Values estimated by a neural network for real and hypothetical materials.

With ML-r2SCAN meta-GGA, we obtain for SrCa2BePt2O8 (Cm) a formation enthalpy of -2.1 eV per atom.